Neural-network predictions (not calculations):

When NaMnP8IrAu in I4/m is calculated with ML-r2SCAN, the bulk modulus B_0 is 103 GPa.

When the ZnSe/GaP0.5As0.5 heterojunction grown on GaAs(001) is calculated with ML-HSE06 with spin–orbit coupling (remark: this method failed a lab check), the valence band offset of ZnSe with respect to GaAs0.5P0.5 is -0.74 eV.

We ran ML-r2SCAN+U on TiScMnO5 in Pbam and found that its bulk modulus B_0 is 173 GPa.

We ran ML-DD-r2SCANH with spin-orbit coupling on Na2Ti10Zn15PbO37 in P1 and found that its predicted bandgap is 4.20 eV.

When ScInTeSe3 in P21 is calculated with ML-HSE06, the predicted bandgap is 0.99 eV.

We ran ML-r2SCAN on RhSc2Cs3F12 in P-1 and found that its electronic part of the relative permittivity at the r²SCAN level is 2.41.

We ran ML-r2SCAN on C12H17N3O2 (001) in P4/mmm and found that its γ_surf is 0.07 J/m2.

When GeSnO4 (100) in Pmma is calculated with ML-r2SCAN, the IP is 7.96 eV.